README: all listed values are machine-learned estimates of what the stated method would give and should not be cited as calculations or measurements. Some random noise has been added.

Evaluating the E_bind (neutral defects, isolated defects minus complex) for Te on O's site next to interstitial Mo in rutile TiO2 (P42/mnm) with estimated HSE06 gives about -0.7 eV.
Turning to the (Ni_Si–W_Si) defect complex in 4H-SiC, the estimated HSE06 complex binding energy for neutral defects (positive = bound) amounts to about 1.3 eV.
Based on estimated HSE06, the binding energy (positive if they attract) (between neutral defects) for the cadmium-calcium pair (Cd_Zn–Ca_Zn) in cubic ZnS is estimated at 1.1 eV.
For Ta_{Ti}-Si_{O} in anatase (TiO₂), the E_bind for neutral pair from neutral constituents (> 0 is attractive) expected from estimated HSE06 is 0.43 eV.
The estimated HSE06 number for the pair binding energy (neutral pair from neutral constituents, isolated defects minus complex) of molybdenum in an interstitial position neighboring titanium in an interstitial position in zinc-blende boron nitride is 4.8 eV.
Turning to the nearest-neighbour pair of one titanium atom adsorbed on the sheet and substitutional carbon on the Se site in MoSe2 monolayer (remark: all defects neutral), the estimated HSE06 defect-pair binding energy amounts to about 3.30 eV.
